Fm-3m ScAs(100) on P3121 GaAsO4(01-12)
functional: ML-r2SCAN+rVV10 with HSE06 band edges
remark: this method failed a lab check
φBn: 1.15 eV

SrGa3Fe3Cu7O14 [P-3m1]
functional: ML-r2SCAN+U
hole effective mass: 5.6 m0

PbTi0.25Ge0.75O3/AgNbO3 on KTaO3(001)
functional: an ML model of a dielectric-dependent hybrid with spin–orbit coupling
remark: this method failed a lab check
conduction band lineup (AgNbO3 measured from PbTi0.25Ge0.75O3): -0.42 eV

barium europium platinum oxide BaEu2PtO5 [Cmcm]
functional: ML-r2SCAN
compression modulus: 125 GPa

Pd7GeAs2Te2 [I4/mmm]
functional: ML-r2SCAN
predicted band gap: 0.00 eV

Al3Ge3SeS4 [P-3m1]
functional: ML-optB86b-vdW
formation enthalpy: -0.68 eV atom⁻¹

hafnium(IV) oxide (HfO2) [Pnma], interstitial Ne (Ne(i))
functional: an ML model of the study of a defect (r2SCAN, against HSE06's band edges)
remark: further charges may be stable
defect formation enthalpy at mid-gap EF under the growth conditions most favourable to the defect: 5.66 eV

amorphous Ge54Sb9Te37
functional: ML-r2SCAN+D3
remark: a learned potential made the glass
predicted electronic band gap ignoring tail states: 1.01 eV

calcium silver phosphide CaAgP [Pnma], (100) slab
functional: ML-r2SCAN+rVV10
specific surface energy: 1.13 J m-2

yttrium scandium gold carbide Y2ScAuC [P4/mbm]
functional: ML-r2SCAN
remark: without LO-TO splitting
highest Γ-point phonon frequency: 448 cm-1

spinel magnesium thioindate, Li atom occupying a Mg lattice site (LiMg), at the chemical potential limit most favorable to the defect
functional: ML-r2SCAN with HSE06 band edges
remark: further charges may be stable
midgap formation energy: 0.40 eV

P21/m Zn3Mo2O9(001) on F-43m ZnS(110)
functional: ML-r2SCAN+rVV10 with HSE06 band edges
valence band lineup (Zn3Mo2O9 measured from ZnS): -1.24 eV